Zr5Ge2C3 (R-3m, #166), neutral point defect V_Ge, Ge-rich; ML-r2SCAN meta-GGA; defect formation energy: 2.01 eV
tantalum titanium nitride Ta12Ti3N8 (P6_3/mcm, #193), neutral point defect V_Ti, Ti-rich; ML-r2SCAN meta-GGA; defect formation energy: 3.11 eV
tantalum nickel oxide Ta4Ni2O (Fd-3m, #227), neutral point defect V_O, O-rich; ML-r2SCAN meta-GGA; defect formation energy: 5.08 eV
Ag3SbS4 (I-42m, #121), neutral point defect V_S, S-rich; ML-r2SCAN meta-GGA; defect formation energy: 0.75 eV
Li2CuGeSe4 (I-42m, #121), neutral point defect V_Li, Li-rich; ML-r2SCAN+rVV10; defect formation energy: 2.91 eV
W2Si3O12 (P2_13, #198), neutral point defect V_O, O-rich; ML-r2SCAN meta-GGA; defect formation energy: 4.66 eV
La5AgTe4 (I4/m), neutral Ag vacancy, Ag-rich; ML-r2SCAN+rVV10; defect formation energy: 0.83 eV
Si5TeS9 (P-4), neutral Si vacancy, Si-rich; ML-r2SCAN meta-GGA; defect formation energy: 2.68 eV
CaY4AgAlBi (Fmmm, #69), neutral point defect V_Bi, Bi-rich; ML-DFT (PBEsol); defect formation energy: 3.74 eV
titanium manganese nitride Ti7MnN8 (Fm-3m, #225), neutral point defect V_Ti, Ti-rich; ML-r2SCAN meta-GGA; defect formation energy: 2.92 eV
PrGd2O3 (P-3m1), neutral O vacancy, O-rich; ML-r2SCAN meta-GGA; defect formation energy: 6.38 eV
Cs3SnPS7 (P-1, #2), neutral point defect V_S, S-rich; ML-r2SCAN+rVV10; defect formation energy: 0.90 eV
BaSrPt2 (P-6m2), neutral Ba vacancy, Ba-rich; ML-r2SCAN meta-GGA; defect formation energy: 3.09 eV
aluminum molybdenum oxide AlMo5O9 (P2/c, #13), neutral point defect V_Mo, Mo-rich; ML-r2SCAN+U; defect formation energy: 2.26 eV
thallium magnesium fluoride (Fd-3m, #227), neutral point defect V_Mg, Mg-rich; ML-r2SCAN meta-GGA; defect formation energy: 10.35 eV
SnGeO (P-1, #2), neutral point defect V_Ge, Ge-rich; ML-r2SCAN meta-GGA; defect formation energy: 1.19 eV